Estimates from a network trained on simulations for known or invented materials.

| formula | space group | system | functional | remark | transition level above valence band (+1/0) [eV] |
|---|---|---|---|---|---|
| Rb2Li14Pb3O14 | Immm | Cl on O's site | ML-HSE06 | further charges may be stable | 2.94 |
| titanium tin oxide (TiSn₂O₄) | P4₂/mbc | Fe_Sn defect | ML-HSE06 | further charges may be stable | 0.48 |
| barium yttrium copper telluride (BaYCuTe₃) | Cmcm | vanadium on the copper site | ML-HSE06 | further charges may be stable | 0.82 |
| hafnium oxide (HfO₂) | Pca2₁ | F_O defect | ML-r2SCAN with HSE06 band edges | further charges may be stable | 5.47 |
| potassium bismuth selenide (KBiSe₂) | Fd-3m | V_Se defect | ML-DD-RSH-CAM | further charges may be stable | 1.64 |
| barium zinc antimonide (Ba₂ZnSb₂) | Ibam | La_Ba defect | ML-r2SCAN+rVV10 with HSE06 band edges | further charges may be stable | 0.74 |
| rubidium indium sulfide (Rb₃InS₃) | C2/m | Sn_In defect | ML-r2SCAN with HSE06 band edges | further charges may be stable | 2.23 |
| ZrS3 | Cmcm | As on S's site | ML-DD-RSH-CAM | further charges may be stable | 0.98 |
| sodium silver oxide (Na₃AgO₂) | Ibam | H_O defect | ML-HSE06 | further charges may be stable | 1.40 |
| B7Ta3O18 | P1 | Cl on O's site | ML-HSE06 | further charges may be stable | 4.29 |
| Zn2SnSiN4 | Pmn21 | Pr on Zn's site | ML-HSE06 | further charges may be stable; 4f levels left out | 2.53 |
| rubidium lanthanum copper sulfide (RbLa₂CuS₄) | Cmcm | Cu_Rb defect | ML-HSE06 | further charges may be stable | 0.24 |
| AgPaS3 | Cmcm | interstitial Ag | ML-r2SCAN with HSE06 band edges | further charges may be stable | 0.98 |
| strontium beryllium arsenide (Sr₂BeAs₂) | Cmc2₁ | V_As defect | ML-DD-RSH-CAM | further charges may be stable | 1.44 |
| Bi₂OS₂ | R3m | O_Bi defect | ML-DD-RSH-CAM | further charges may be stable | 0.52 |
| strontium gadolinium oxide (Sr₂Gd₂O₅) | C2/m | Gd_Sr defect | ML-HSE06 | further charges may be stable | 4.83 |
| rubidium silicide (RbSi) | P-43n | V_Si defect | ML-DD-RSH-CAM | further charges may be stable | 1.10 |
| rubidium aluminum zirconium oxide (RbAlZrO₄) | Pna2₁ | V_O defect | ML-HSE06 | further charges may be stable | 3.67 |
| MgAg₂SnW₃S₁₆ | I-4 | vanadium on the magnesium site | ML-r2SCAN with HSE06 band edges | further charges may be stable | 0.79 |
| Ac₃La₉Se₂O₂₄ | R-3 | Seᵢ defect | ML-HSE06 | further charges may be stable | 2.34 |
| Er10Mg3Cd2S20 | Pnma | Al on Mg's site | ML-HSE06 | further charges may be stable; 4f levels left out | 2.52 |
| gallium arsenide (GaAs) | F-43m | Gaᵢ defect | ML-HSE06 | further charges may be stable | 1.40 |
| cadmium telluride (CdTe) | F-43m | Cdᵢ defect | ML-HSE06 | further charges may be stable | 1.44 |
| HfAg2GeTe4 | P63/m, No. 176 | Nd incorporated on the Ag sublattice | ML-r2SCAN with HSE06 band edges | further charges may be stable; 4f levels left out | 0.66 |
| magnesium titanium oxide (MgTiO₃) | C222₁ | Ta_Ti defect | ML-r2SCAN with HSE06 band edges | further charges may be stable | 4.11 |
| Cu₂CdSnSe₂S₂ | Fmm2 | Pd_Cu defect | ML-HSE06 | further charges may be stable | 0.50 |
| CsCuSiS₃ | P2₁ | Sᵢ defect | ML-r2SCAN+rVV10 with HSE06 band edges | further charges may be stable | 0.33 |
| Sn₂GeRuS₄ | P1 | S_Sn defect | ML-r2SCAN with HSE06 band edges | further charges may be stable | 0.47 |
| LaBiCu2O2Se2 | P4mm | Mg on Cu's site | ML-r2SCAN with HSE06 band edges | further charges may be stable | 1.02 |
| InGa3N4 | Cm | interstitial Ga | ML-HSE06 | further charges may be stable | 2.19 |
| Sr2AlTaO6 | I4/m | Ta on Al's site | ML-r2SCAN with HSE06 band edges | further charges may be stable | 4.72 |
| samarium chromium sulfide (SmCrS₃) | Pnma | Se_S defect | ML-HSE06 | further charges may be stable; 4f levels left out | 0.01 |